Estimates, from a fitted model

# ML-estimated polycrystalline Young's modulus [GPa]
B4MoPd2: 290
MgFe: 100
KCdMoP3O12: 74
Mn5Zn8: 120
HfZrMoC3: 430
Mn2CoB2: 320
InFe3N: 240
Sc0.99Ce0.01: 76
Al5B2P: 170
ZrTiInP: 170
CrN0.873O0.097: 390
Pd0.95W0.05 (Fm-3m): 150
Mn0.81Cu0.19Pt3: 230
Ti0.11Hf0.89C: 440
Mn3Ge3H2N2 (Fm-3m): 110
Ba0.92Ni4Sb5.6Sn6.4 (Im-3): 110
Ir0.3Rh0.7: 430
Fe5Si0.94Ge0.06B2: 270
SbAs2Se3: 35
Fe0.89Yb1.11Si2O7: 170
FMn2 (P63/mmc): 110
Re0.4Ir0.6: 595
LaC6: 250
Sm2CaFe2O7: 190